Estimated by a model fitted to DFT

Q: What does surrogate r2SCAN+rVV10 give for a R3m BaTiO3(11-20)/I-4 ZnIn2Se4(100) junction?
A: The work of separation per unit area is 0.26 J m⁻².

Task: estimate the surrogate r2SCAN+rVV10 result for a Fm-3m Rh(110)/P-4m2 InGaSb2(100) [zincblende (110)] junction (remark: this method failed a lab check: work of separation).
Answer: work of separation per unit area 3.3 J m⁻²

Task: estimate the surrogate r2SCAN+rVV10 result for a film of AgMg(110) on Ta-ended Ta2B(001) (CuAl2 type) (remark: this method has passed no lab check, and failed one on pairs that react).
Answer: interface separation energy 2.81 J m⁻²

Task: estimate the surrogate r2SCAN+rVV10 result for a P6_3/mmc Ta2AlC(0001)/Fd-3m ZnRh2O4(111) junction (remark: this method failed a lab check: work of separation).
Answer: work of separation per unit area 3.92 J m⁻²

Task: estimate the surrogate r2SCAN+rVV10 result for a P4_2/nmc HfO2(101)/Pnma TcP3(100) junction.
Answer: work of separation per unit area 0.86 J m⁻²

Task: estimate the surrogate r2SCAN+rVV10 result for a Pm-3m LaZn(110)/Cmcm BaZnOS(110) junction (remark: this method failed a lab check: work of separation).
Answer: work of separation per unit area 2.36 J m⁻²

Task: estimate the surrogate r2SCAN+rVV10 result for a P6_3/m PrBr3(10-10)/P6_322 BaAl2O4(0001) junction.
Answer: work of separation per unit area 0.41 J m⁻²

Q: What does surrogate r2SCAN+rVV10 give for P4/mmm MnPd(110) on R-3m RbYS2(10-11) (remark: this method failed a lab check: work of separation)?
A: The work of separation per unit area is 0.77 J m⁻².

Task: estimate the surrogate r2SCAN+rVV10 result for a Pm-3m KHgF3(100)/R-3c LaAlO3(10-14) junction.
Answer: work of separation per unit area 2.47 J m⁻²

Q: What does surrogate r2SCAN+rVV10 give for a P6_3/mmc Sr(0001)/Pm-3m Cu3Au(110) junction?
A: The work of separation per unit area is 2.46 J m⁻².

Task: estimate the surrogate r2SCAN+rVV10 result for a P6_3/mmc La(0001)/P-3m1 TiTe2(0001) junction.
Answer: work of separation per unit area 2.08 J m⁻²

Q: What does surrogate r2SCAN+rVV10 give for a film of Pb(111) on SnO2(100) (rutile type) (remark: this method failed a lab check: a work of adhesion's change between two substrates)?
A: The interface separation energy is 0.68 J m⁻².

Task: estimate the surrogate r2SCAN+rVV10 result for a P4/nmm PbBrF(001)/Pn-3m SiC2N4(100) junction.
Answer: work of separation per unit area 0.44 J m⁻²

Q: What does surrogate r2SCAN+rVV10 give for a P2_12_12_1 Ag2SiO3(001)/P2_1/m TiS3(001) junction?
A: The work of separation per unit area is 0.51 J m⁻².

Q: What does surrogate r2SCAN+rVV10 give for P212121 BaSiO3(001) on R-3m NaTmS2(10-14)?
A: The work of separation per unit area is 0.67 J m⁻².

Task: estimate the surrogate r2SCAN+rVV10 result for a P6_3/mmc Mg(0001)/Pm-3m TiTc(110) junction.
Answer: work of separation per unit area 2.6 J m⁻²

Task: estimate the surrogate r2SCAN+rVV10 result for a P2_1/c Ba2TiO4(001)/Pmn2_1 Cu2CdSiS4(010) junction.
Answer: work of separation per unit area 0.58 J m⁻²

Q: What does surrogate r2SCAN+rVV10 give for a Fm-3m CaF2(110)/Pnma GdAlO3(001) junction?
A: The work of separation per unit area is 1.55 J m⁻².

Q: What does surrogate r2SCAN+rVV10 give for a P6_3/mmc Zr(10-10)/P-3m1 PtTe2(0001) junction?
A: The work of separation per unit area is 2.49 J m⁻².

Task: estimate the surrogate r2SCAN+rVV10 result for Pm-3m TbZn(110) on Fm-3m RbH(100) (remark: this method failed a lab check: work of separation).
Answer: work of separation per unit area 0.77 J m⁻²

Q: What does surrogate r2SCAN+rVV10 give for a Fm-3m HoAs(100)/Fd-3m Bi2Ir2O7(110) junction?
A: The work of separation per unit area is 2.31 J m⁻².

Task: estimate the surrogate r2SCAN+rVV10 result for an I4/mcm Ta2B(001)/Fm-3m Th(100) junction.
Answer: work of separation per unit area 3.23 J m⁻²

Q: What does surrogate r2SCAN+rVV10 give for an I4/mmm Ba2SnO4(001)/F-43m GaSb(110) junction?
A: The work of separation per unit area is 0.32 J m⁻².

Task: estimate the surrogate r2SCAN+rVV10 result for a Pm-3m NbRh3(110)/P2_1/m MoTe2(001) junction.
Answer: work of separation per unit area 1.84 J m⁻²

Q: What does surrogate r2SCAN+rVV10 give for a R-3m MoB2(01-12)/P6_3mc CdSe(11-20) junction (remark: this method failed a lab check: work of separation)?
A: The work of separation per unit area is 1.4 J m⁻².

Q: What does surrogate r2SCAN+rVV10 give for Pnnm FeSe2(010) on Amm2 BaTiO3(010)?
A: The work of separation per unit area is 0.46 J m⁻².

Q: What does surrogate r2SCAN+rVV10 give for a P6_3/mmc Tl(10-10)/I4_1/amd Sn(110) junction?
A: The work of separation per unit area is 0.97 J m⁻².

Q: What does surrogate r2SCAN+rVV10 give for a Pnnm CrB4(001)/R-3m SmSI(0001) junction (remark: this method failed a lab check: work of separation)?
A: The work of separation per unit area is 0.51 J m⁻².

Task: estimate the surrogate r2SCAN+rVV10 result for a P6_3/m Nb3S4(10-10)/I4mm Pb2ZrTiO6(100) [perovskite (110)] junction (remark: this method failed a lab check: work of separation).
Answer: work of separation per unit area 1.54 J m⁻²

Q: What does surrogate r2SCAN+rVV10 give for a R-3m Bi3Se4(0001)/Pm-3m NdZn(110) junction?
A: The work of separation per unit area is 2.1 J m⁻².

Q: What does surrogate r2SCAN+rVV10 give for a P6_3/mmc NiSb(10-10)/I4_1/amd YSi2(001) junction?
A: The work of separation per unit area is 1.29 J m⁻².

Q: What does surrogate r2SCAN+rVV10 give for a P4_2/mnm V8N(100)/P-3m1 Ta2C(01-11) junction?
A: The work of separation per unit area is 4.98 J m⁻².